Learned estimates of DFT results

With ML-r2SCAN+U, we obtain for hexagonal Ba$_{2}$ZnNiO$_{5}$ (space group P$\bar{6}$2m) (evaluated at temperature T = 300 K) a κ-weighted median phonon speed of 2.75 km/s.
With ML-r2SCAN, we obtain for KLuO2 (space group R-3m) (at 300 K) a κ-weighted median phonon speed of 2.66 km/s.
With ML-r2SCAN, we obtain for HgGa2Te2 (space group R-3m) (at 300 K) a κ-weighted median phonon speed of 1.41 km/s.
With ML-r2SCAN, we obtain for MgMnHfS4 (space group Imma) (at 300 K) a κ-weighted median phonon speed of 2.48 km/s.
Calculations on CsNdTe2 (space group R-3m) (at 300 K) with ML-r2SCAN+rVV10 yield a κ-weighted median phonon speed of 1.42 km/s.
With ML-r2SCAN, we obtain for Na2La3Y2O7F3 (space group P4/nmm) (at 300 K) a κ-weighted median phonon speed of 2.64 km/s.
With ML-r2SCAN+rVV10, we obtain for Ba15SnO17 (space group Pmm2) (at 300 K) a κ-weighted median phonon speed of 2.06 km/s.
Calculations on triclinic DyYLu$_{4}$O$_{10}$ (space group P1) (evaluated at temperature T = 300 K) with ML-r2SCAN yield a κ-weighted median phonon speed of 2.76 km/s.
With ML-r2SCAN, we obtain for monoclinic Sr$_{3}$Te$_{2}$O$_{9}$ (space group Pc) (evaluated at temperature T = 300 K) a κ-weighted median phonon speed of 2.13 km/s.
Calculations on stannite-type Cu$_{2}$MgSnS$_{4}$ (evaluated at temperature T = 300 K) with ML-r2SCAN yield a κ-weighted median phonon speed of 2.47 km/s.
Calculations on orthorhombic B$_{4}$Te$_{3}$ (space group Pnnm) (evaluated at temperature T = 300 K) with ML-r2SCAN+rVV10 yield a κ-weighted median phonon speed of 2.64 km/s.
With ML-r2SCAN, we obtain for triclinic ordered Hf$_{0.5}$Ti$_{0.5}$Se$_{2}$ (space group P$\bar{1}$) (evaluated at temperature T = 300 K) a κ-weighted median phonon speed of 1.98 km/s.
Calculations on rhombohedral Sr$_{6}$P$_{3}$N (space group R$\bar{3}$) (evaluated at temperature T = 300 K) with ML-r2SCAN yield a κ-weighted median phonon speed of 2.10 km/s.
With ML-r2SCAN+rVV10, we obtain for Sr3Se2S (space group P-3m1) (at 300 K) a κ-weighted median phonon speed of 2.15 km/s.
Calculations on RbCaGaTe3 (space group P63/mmc) (at 300 K) with ML-r2SCAN+rVV10 yield a κ-weighted median phonon speed of 1.44 km/s.
Calculations on rhombohedral AgDyO$_{2}$ (space group R$\bar{3}$m) (evaluated at temperature T = 300 K) with ML-r2SCAN yield a κ-weighted median phonon speed of 2.73 km/s.
With ML-r2SCAN, we obtain for Zn2(SeO3)F2 (space group P2/m) (at 300 K) a κ-weighted median phonon speed of 2.53 km/s.
Calculations on TiScO3 (space group C2/m) (at 300 K) with ML-r2SCAN+U yield a κ-weighted median phonon speed of 4.16 km/s.
With ML-r2SCAN+U, we obtain for cubic BaCu$_{3}$Re$_{4}$O$_{12}$ (space group Im$\bar{3}$) (evaluated at temperature T = 300 K) a κ-weighted median phonon speed of 2.87 km/s.
With ML-r2SCAN+rVV10, we obtain for orthorhombic CdAl$_{3}$SnAs$_{5}$ (space group C222) (evaluated at temperature T = 300 K) a κ-weighted median phonon speed of 2.35 km/s.
With ML-r2SCAN, we obtain for orthorhombic RbPO$_{3}$ (space group Pbcm) (evaluated at temperature T = 300 K) a κ-weighted median phonon speed of 2.00 km/s.
With ML-r2SCAN+rVV10, we obtain for orthorhombic Pb$_{15}$SnO$_{17}$ (space group Pmm2) (evaluated at temperature T = 300 K) a κ-weighted median phonon speed of 1.55 km/s.
With ML-r2SCAN, we obtain for triclinic Er$_{4}$GeSn$_{2}$O$_{9}$F$_{6}$ (space group P$\bar{1}$) (evaluated at temperature T = 300 K) a κ-weighted median phonon speed of 2.67 km/s.
With ML-r2SCAN, we obtain for monoclinic BeCa$_{3}$Ti$_{4}$O$_{12}$ (space group Pm) (evaluated at temperature T = 300 K) a κ-weighted median phonon speed of 3.79 km/s.
With ML-r2SCAN+rVV10, we obtain for monoclinic SrS$_{2}$ (space group C2/c) (evaluated at temperature T = 300 K) a κ-weighted median phonon speed of 2.42 km/s.
With ML-r2SCAN, we obtain for trigonal PdAs$_{2}$O$_{6}$ (space group P$\bar{3}$1m) (evaluated at temperature T = 300 K) a κ-weighted median phonon speed of 3.62 km/s.
With ML-r2SCAN, we obtain for AgNiPO4 (space group P21/c) (at 300 K) a κ-weighted median phonon speed of 2.05 km/s.
With ML-r2SCAN, we obtain for rhombohedral Cs$_{2}$Sr(CO$_{3}$)$_{2}$ (space group R$\bar{3}$m) (evaluated at temperature T = 300 K) a κ-weighted median phonon speed of 1.91 km/s.
Calculations on Tl2CeNpSe4 (space group P2/m) (at 300 K) with ML-r2SCAN+rVV10 yield a κ-weighted median phonon speed of 1.37 km/s.
Calculations on Sr5P8 (space group C2/m) (at 300 K) with ML-r2SCAN yield a κ-weighted median phonon speed of 2.64 km/s.
With ML-r2SCAN, we obtain for V3GaCu9Si24AsP36 (space group P1) (at 300 K) a κ-weighted median phonon speed of 3.72 km/s.
With ML-r2SCAN+U, we obtain for triclinic Ni$_{2}$Al$_{6}$O$_{11}$ (space group P$\bar{1}$) (evaluated at temperature T = 300 K) a κ-weighted median phonon speed of 5.23 km/s.